Neural-network predictions for known or invented materials (not simulated directly)

| Crystal | Method | Remark | Schottky barrier Φ_n [eV] |
|---|---|---|---|
| ScNi on top of GaP(100) | ML-r2SCAN with HSE06 band edges | this method failed a lab check | 0.86 |
| Sc2Sb on top of Ge(100) | ML-r2SCAN with HSE06 band edges | this method failed a lab check | 0.28 |
| Ta2B on β-Ga2O3(100) | ML-r2SCAN with HSE06 band edges | this method failed a lab check | 0.25 |
| Hf3Rh5 on top of 3C-SiC(100) | ML-r2SCAN with HSE06 band edges | this method failed a lab check | 0.71 |
| Rh on top of 4H-SiC(0001) | ML-r2SCAN with HSE06 band edges | this method failed a lab check | 1.92 |
| WN on top of Si(111), with F segregation | ML-r2SCAN with HSE06 band edges | this method failed a lab check | 0.36 |
| PdSn4 on top of GaAs(100) | ML-r2SCAN with HSE06 band edges | this method failed a lab check | 0.70 |
| TiTe on top of ZnO(10-10) | ML-r2SCAN with HSE06 band edges | this method failed a lab check | -0.41 |
| Mg2Au on 6H-SiC(0001) | ML-r2SCAN with HSE06 band edges | this method failed a lab check | 1.06 |
| ZrNi on top of BP(110) | ML-r2SCAN with HSE06 band edges | this method failed a lab check | 1.27 |
| Mo2B on top of Si(110) | ML-r2SCAN with HSE06 band edges | this method failed a lab check | 0.47 |
| CrB2 on top of Ge(110) | ML-r2SCAN with HSE06 band edges | this method failed a lab check | 0.50 |